Formula  Space group  Case  Method  Result
Al3Ga3Si2As4P3  Pmn21  (010) surface  an ML model of the study of adsorption in HSE06+D4 (starting from r²SCAN's structures)  energy of adsorption of CO from the D4-corrected HSE06 hybrid functional -0.6 eV
GaCo4Lu2Si  R-3m  (11-20) surface plane  an ML model of the study of adsorption in HSE06 (starting from r²SCAN+rVV10's structures)  H adsorption energy (HSE06) -1.1 eV
Ni9Ir  P4/mmm  (212) surface plane  ML-RPBE  RPBE adsorption energy of N -0.2 eV
ZnSiAs2  R3m  (10-10) surface  ML-RPBE  RPBE-calculated adsorption energy E_ads for CO -0.4 eV
NiTe3Si4  P41  (102) surface plane  ML-RPBE  RPBE adsorption energy of H -0.4 eV
Zn5Cu6V  Cmmm  (151) surface plane  ML-RPBE  RPBE adsorption energy of H -0.3 eV
WHfC2  R-3m  (0001) surface plane  an ML model of the study of adsorption in HSE06+D4 (starting from r²SCAN's structures)  energy change on hydrogen adsorption using the HSE06 hybrid functional with Grimme's D4 dispersion -1.2 eV
ordered Pd2Ge0.5Si0.5  P21/m  (001) surface plane  ML-r²SCAN  DFT-r2SCAN adsorption energy of atomic hydrogen -0.2 eV
Pt2Nb  Immm  (110) surface plane  an ML model of the study of adsorption in HSE06 (starting from r²SCAN's structures)  CO adsorption energy (HSE06) -1.5 eV
Co2Mo  P63/mmc  (0001) surface plane  ML-RPBE  RPBE adsorption energy of H -0.6 eV
Sc8FeAl2  C2/m  (100) surface  ML-r²SCAN  r2SCAN-calculated adsorption energy E_ads for HCOO -3.9 eV
NiHfSb  F-43m  (110) surface plane  ML-RPBE  RPBE adsorption energy of N -1.3 eV
BiAsS3  P-31m  (0001) surface plane  an ML model of the study of adsorption in HSE06 (starting from r²SCAN+rVV10's structures)  CO adsorption energy (HSE06) 0.0 eV
ThPt2La4Te8  C2  (10-1) surface plane  ML-r²SCAN  r2SCAN-calculated adsorption energy E_ads for CO -1.2 eV
Ti4ZrS8  R-3m  (11-20) surface plane  an ML model of the study of adsorption in HSE06 (starting from r²SCAN's structures)  F adsorption energy (HSE06) -1.3 eV
InPdCa  Pnma  (201) surface plane  ML-RPBE  RPBE-calculated adsorption energy E_ads for CO -0.8 eV